Surrogate-model predictions

{"formula": "3C-CSi", "sg": "F-43m", "case": "Bi–O complex (Bi_{C}–O_{C})", "xc": "surrogate DFT-HSE06", "binding energy (neutral pair from neutral constituents, energy released on pairing) [eV]": 1.46}
{"formula": "α-Al2O3", "sg": "R-3c", "case": "K on Al's site next to interstitial Li", "xc": "ML-estimated DFT-HSE06", "binding energy (K_{Al}^{2-} + Li_{i}^{+} -> (K_{Al}-Li_{i})^{-}, energy released on pairing) [eV]": 1.27}
{"formula": "HfO2", "sg": "Pca2_1", "case": "Sc–F complex (Sc_{Hf}–F_{i})", "xc": "surrogate DFT-HSE06", "binding energy (Fermi level at the host's own trapped hole's level, energy released on pairing) [eV]": 0.67}
{"formula": "monoclinic ZrO2", "sg": "P21/c", "case": "Ti on Zr's site next to Ti on Zr's site", "xc": "ML-estimated DFT-HSE06", "binding energy (Ti_{Zr}^{+} + Ti_{Zr}^{+} -> (Ti_{Zr}-Ti_{Zr})^{2+}, energy released on pairing) [eV]": 0.03}
{"formula": "beta-Ga2O3", "sg": "C2/m", "case": "In–Cu complex (In_{Ga}–Cu_{i})", "xc": "estimated DFT-HSE06", "binding energy (Fermi level at the host's own trapped hole's level, energy released on pairing) [eV]": -0.03}